A fitted model's guesses for possibly hypothetical materials (not simulated directly).

Ni2In3 on F-terminated diamond(111) was studied in ML-r2SCAN with HSE06 band edges (remark: this method failed a lab check), where its electron barrier equals 0.69 eV.
Within ML-r2SCAN with HSE06 band edges, a film of RhSi on ZnO(0001) (remark: this method failed a lab check) is found to have an electron barrier of -0.55 eV.
a film of Re₂P on O-terminated diamond(001) was studied in ML-r2SCAN with HSE06 band edges (remark: this method failed a lab check), where its electron barrier equals 3.14 eV.
Within ML-r2SCAN with HSE06 band edges, a film of WNi₄ on Si(110), with Er segregation (remark: this method failed a lab check; 4f levels left out) is found to have an electron barrier of 0.41 eV.
Within ML-r2SCAN with HSE06 band edges, a film of PdIn on InAs(110) (remark: this method failed a lab check) is found to have an electron barrier of -0.33 eV.
VSb2 on SiGe(001) was studied in ML-r2SCAN with HSE06 band edges (remark: this method failed a lab check), where its electron barrier equals 0.74 eV.
Within ML-r2SCAN with HSE06 band edges, a film of Nb₃Pt on BeTe(110) (remark: this method failed a lab check) is found to have an electron barrier of 1.66 eV.
Within ML-r2SCAN with HSE06 band edges, a film of ZrRu₂ on F-terminated diamond(111) (remark: this method failed a lab check) is found to have an electron barrier of 0.52 eV.
Within ML-r2SCAN with HSE06 band edges, TaSi2 on ZnO(000-1) (remark: this method failed a lab check) is found to have an electron barrier of -0.01 eV.
Within ML-r2SCAN with HSE06 band edges, a film of Ti₃AlC₂ on AlGaSb₂(001) (remark: this method failed a lab check) is found to have an electron barrier of 0.46 eV.
α-FeSi2 on CdTe(001) was studied in ML-r2SCAN with HSE06 band edges (remark: this method failed a lab check), where its electron barrier equals 0.48 eV.
a film of ZrAl₃ on Ge(001) was studied in ML-r2SCAN with HSE06 band edges (remark: this method failed a lab check), where its electron barrier equals 0.42 eV.
Within ML-r2SCAN with HSE06 band edges, a film of Zr₃Au on GaAs(001) (remark: this method failed a lab check) is found to have an electron barrier of 0.43 eV.
a film of V₃Rh on SiGe(110) was studied in ML-r2SCAN with HSE06 band edges (remark: this method failed a lab check), where its electron barrier equals 0.70 eV.
Within ML-r2SCAN with HSE06 band edges, a film of TiB on Si(001) (remark: this method failed a lab check) is found to have an electron barrier of 0.35 eV.
Within ML-r2SCAN with HSE06 band edges, Hf4CuSi4 on Si(110), with segregated Ba (remark: this method failed a lab check) is found to have an electron barrier of 0.35 eV.
PtTe2 on H-terminated diamond(110) was studied in ML-r2SCAN with HSE06 band edges (remark: this method failed a lab check), where its electron barrier equals 4.85 eV.
a film of Hf₃Si₂ on AlGaN₂(000-1) was studied in ML-r2SCAN with HSE06 band edges (remark: this method failed a lab check), where its electron barrier equals 1.66 eV.
Within ML-r2SCAN with HSE06 band edges, Ti2Ga on GaN(0001) (remark: this method failed a lab check) is found to have an electron barrier of 0.46 eV.
Within ML-r2SCAN with HSE06 band edges, ZrAs on 3C-SiC(110) (remark: this method failed a lab check) is found to have an electron barrier of 0.57 eV.
Within ML-r2SCAN with HSE06 band edges, a film of La₃In on Ge(111) (remark: this method failed a lab check) is found to have an electron barrier of 0.42 eV.
a film of Ca₅Si₃ on InAlAs₂(110) was studied in ML-r2SCAN with HSE06 band edges (remark: this method failed a lab check), where its electron barrier equals 0.42 eV.
Within ML-r2SCAN with HSE06 band edges, a film of LaH₂ on N-terminated diamond(111) (remark: this method failed a lab check) is found to have an electron barrier of 0.79 eV.
a film of ScSn₂ on AlGaN₂(10-10) was studied in ML-r2SCAN with HSE06 band edges (remark: this method failed a lab check), where its electron barrier equals 1.46 eV.